Machine-learning estimates for materials that may not exist:

Calculations on potassium manganese chloride (KMnCl3) (I4/mcm, #140) with ML-r²SCAN+U yield an E_ZPE of 25.3 meV per atom.
With ML-PBEsol, we obtain for Ti4SiWO10 (P21/c) a net spin moment of 0.001 Bohr magnetons per atom.